Values estimated by a neural network for possibly hypothetical materials.

According to ML-r²SCAN, Li2CdZrS4 (space group P-1, No. 2) has a formation energy per atom of -1.44 eV/atom.
At the ML-r2SCAN+rVV10 level, Tl(0001) bonded to W5Si3-type W5Si3(101) (remark: this method failed a lab check) shows an interface separation energy of 1.70 J/m2.
At the ML-r2SCAN+rVV10 level, Cs8MgTi3Te11 (space group P21/c, No. 14) shows an isotope-pure κ_ph at T = 300 K, averaged over directions (BTE, r2SCAN) of 0.240 W m⁻¹ K⁻¹.
According to ML-r²SCAN, Fe4GePo (space group Pmma, No. 51) has a formation energy per atom of 0.08 eV/atom.
According to ML-r²SCAN, SrSi on AlN(000-1) has an interface energy of 1.62 J/m2.
According to ML-r²SCAN, Co5Al6 (space group P-3m1, No. 164) has a mean linear CTE at 300 K of 9.7 ×10⁻⁶ K⁻¹.
At the ML-r2SCAN+rVV10 level, I4/mmm NbGa3(101) on P42/mmc PtS(101) (remark: this method failed a lab check) shows a work of separation per unit area of 2.26 J/m2.
At the ML-r2SCAN+rVV10 level, amorphous Hf85La7Ni8 oxide (remark: a learned potential made the glass) shows an elastic modulus of 141 GPa.
At the ML-r²SCAN level, amorphous As89Al11 oxide (remark: a learned potential made the glass) shows a formation energy E_f of -1.93 eV/atom.
According to ML-r²SCAN, a film of ScSn2 on Si(001), with interfacial Er has an interface energy of 0.28 J/m2.
At the ML-r2SCAN+rVV10 level, RbGeI2Br (space group Cm, No. 8) shows a B_0 of 16.2 GPa.
According to ML-r²SCAN, Au2RuSn (space group Pmmn, No. 59) has an estimated VBM–CBM gap of 0.00 eV.